To the reader: each result here is what a machine-learned model estimates the named functional would give, not a calculation or measurement. Some random noise has been added.

We consider the Ni-on-Ge substitution paired with Ga occupying one Ge site at nearest-neighbour distance in germanium, for which the ML-HSE06 pair binding energy (energy of the isolated neutral defects minus that of the neutral pair) is 0.0 eV.
The ML-r2SCAN functional places the interface segregation energy (referenced to the dopant inside the semiconductor, negative if the best interface site attracts it) for a single Sb atom replacing Ge at the buried interface of Ni2Ge-covered Ge(001) (remark: an idealized interface) at -1.1 eV.
For the H-on-O substitution with an interstitial Pt atom as its nearest neighbour in rutile GeO2 (remark: all defects neutral), ML-HSE06 gives the pair binding energy as 5.0 eV.
The pairing energy (isolated neutral defects minus neutral pair, positive if bound) that ML-HSE06 assigns to the product of the Co interstitial falling into a vacancy left by a missing O atom in rutile SnO2 is 0.81 eV.
For the dopant segregation energy (positive if the dopant prefers the semiconductor interior to every interface site) of the vanadium interstitial at the boundary between SiGe(110) and a film of Mo3Si (remark: an idealized interface), ML-r2SCAN yields -2.33 eV.
